Learned estimates of DFT results

Compound  Functional  Remark  Density ρ [g cm⁻³]
melt-quenched amorphous Y$_{0.66}$Nb$_{0.34}$O$_{1.84}$  ML-r2SCAN+rVV10  a learned potential made the glass  5.2
melt-quenched amorphous Ga$_{0.08}$Sn$_{0.08}$Te$_{0.84}$  ML-r2SCAN+rVV10  a learned potential made the glass  5.7
melt-quenched amorphous Ca$_{0.14}$As$_{0.22}$Se$_{0.64}$  ML-r2SCAN+rVV10  a learned potential made the glass  4.3
melt-quenched amorphous SiZrO$_{x}$N$_{y}$ (Si:Zr = 75:25, O:N = 71:29)  ML-r2SCAN+rVV10  a learned potential made the glass  3.3